Machine-learning estimates for possibly hypothetical materials:

| formula | theory | remark | electron barrier from the first layer into the second [eV] |
|---|---|---|---|
| CdZnO (Cd content 12.5%)/AlGaN (Al content 25%) heterostructure, strained to Al0.1875Ga0.8125N (10−10) | ML-HSE06+SOC | this method failed a lab check | 0.92 |
| SiGe (Ge content 6.25%)/SiGe (Ge content 50%) heterostructure, strained to Si0.6875Ge0.3125 (110) | ML-HSE06+SOC | this method failed a lab check | 0.22 |
| InAlP (In content 62.5%)/InGaP (In content 37.5%) heterostructure, strained to Si (001) | ML-HSE06+SOC | this method failed a lab check | 0.09 |
| MgSSe (Se content 37.5%)/MgSSe (Se content 18.75%) heterostructure, strained to Ge (110) | ML-HSE06+SOC | this method failed a lab check | 0.02 |
| Hg0.375Cd0.125Mg0.5S/InGaAs (In content 18.75%) heterostructure, strained to GaAs (110) | ML-HSE06+SOC | this method failed a lab check | 0.33 |
| In0.0625Al0.9375As0.1875P0.8125/InGaAs (In content 25%) heterostructure, strained to In0.375Al0.625As (001) | ML-HSE06+SOC | this method failed a lab check | -0.21 |
| In0.5625Al0.3125Ga0.125As/AlAsSb (Sb content 31.25%) heterostructure, strained to InP (001) | ML-HSE06+SOC | this method failed a lab check | 0.49 |
| InGaAs (In content 50%)/GaAs heterostructure, strained to GaAs (001) | ML-HSE06+SOC | this method failed a lab check | 0.35 |
| InGaAs (In content 62.5%)/AlGaSb (Al content 93.75%) heterostructure, strained to GaAs (001) | ML-HSE06+SOC | this method failed a lab check | 0.47 |
| In0.25Ga0.75As0.0625Sb0.9375/In0.5Al0.5As0.3125Sb0.6875 heterostructure, strained to InP (001) | ML-HSE06+SOC | this method failed a lab check | 0.12 |
| SiGe (Ge content 21.875%)/SiGe (Ge content 65.625%) heterostructure, strained to Si0.5Ge0.5 (001) | ML-HSE06+SOC | this method failed a lab check | 0.37 |
| GaSb/InAlSb (In content 31.25%) heterostructure, strained to Zn0.875Cd0.125Se (001) | ML-HSE06+SOC | this method failed a lab check | -0.21 |
| InAlP (In content 25%)/AlGaAs (Al content 6.25%) heterostructure, strained to GaAs0.8125P0.1875 (001) | ML-HSE06+SOC | this method failed a lab check | 0.15 |
| GaN/Cd0.0625Zn0.9375O on AlN(0001) | ML-HSE06+SOC | this method failed a lab check | -0.60 |
| Si/SiGe (Ge content 59.375%) heterostructure, strained to Ge (110) | ML-HSE06+SOC | this method failed a lab check | 0.36 |
| HgMgS (Hg content 68.75%)/InP heterostructure, strained to GaP0.3125Sb0.6875 (110) | ML-HSE06+SOC | this method failed a lab check | 0.57 |